Output of a DFT surrogate for possibly hypothetical materials.

ordered Sr1.2Ca0.8Al3Ga2Cu3 (space group R-3)
functional: ML-r²SCAN
estimated bandgap energy: 0.00 eV

RbAlF4 (rubidium aluminum fluoride) (space group Cmcm)
functional: ML-r²SCAN
optical permittivity ε_opt: 1.96

anti-La2O3-type Mg3N2
functional: ML-r²SCAN
bulk elastic modulus: 112 GPa

Y3RhGa3 (space group C2/m), (20-1) surface
functional: ML-RPBE
RPBE-calculated adsorption energy E_ads for CO: -1.59 eV

Ca6Hf3MgB2Ir8 (space group P3m1)
functional: ML-r²SCAN
shear modulus μ: 41.7 GPa

Ru2CrGe (ruthenium chromium germanide) (space group P4/mmm)
functional: ML-r²SCAN
estimated bandgap energy: 0.00 eV

LiBr (100) [Fm-3m]/PbTiO3 (100) [P4mm] interface
functional: ML-r²SCAN+rVV10 with HSE06 band edges
ΔE_v (LiBr relative to PbTiO3): 0.04 eV

Hf4GaN2 (space group P63/mmc), (20-23) surface
functional: ML-r²SCAN+rVV10
vacuum work function: 3.83 eV